Surrogate-model predictions for real and hypothetical materials (not first-principles results)

ScSnS3 (R-3) was studied in ML-HSE, where its clamped-ion dielectric permittivity ε(∞) equals 7.71. Within ML-r²SCAN, double perovskite Sr2GdSbO6 is found to have a r2SCAN-calculated ε_inf of 3.81. Within ML-r²SCAN, hexagonal Li3Ca3AlP4 (P63mc) is found to have a clamped-ion dielectric permittivity ε(∞) of 6.90. Within ML-HSE, monoclinic Na2Ti3F8 (C2/m) is found to have a clamped-ion dielectric permittivity ε(∞) of 2.18. Within ML-HSE, monoclinic YAl3N4 (Cm) is found to have a clamped-ion dielectric permittivity ε(∞) of 4.78. Within ML-r²SCAN, monoclinic BaSrMgTe3 (C2) is found to have a r2SCAN-calculated ε_inf of 5.67. Within ML-r²SCAN, monoclinic YHoB3As3O15 (P21/m) is found to have a r2SCAN-calculated ε_inf of 3.23. Within ML-HSE, monoclinic Sc2WO6 (P2/c) is found to have a clamped-ion dielectric permittivity ε(∞) of 4.62.